Machine-learning estimates (not first-principles results).

ML-r2SCAN meta-GGA predicts that SrAgAu₄(110) (space group F4̄3m) has a vacuum work function of 4.04 eV.